Values estimated by a neural network for known or invented materials (not calculations).

Task: estimate the ML-r²SCAN with hybrid band edges result for a-Zr₀.₇Be₀.₃O₁.₇/GaN (remark: a learned potential made the glass; this method failed a lab check).
Answer: electron barrier 1.55 eV

Q: What does an ML model of the study of adsorption in HSE06 (starting from r²SCAN's structures) give for the (01-12) surface of trigonal Zr₂TiN₃ (space group P-3m1, #164)?
A: The adsorption energy of H2O by HSE06 is -0.76 eV.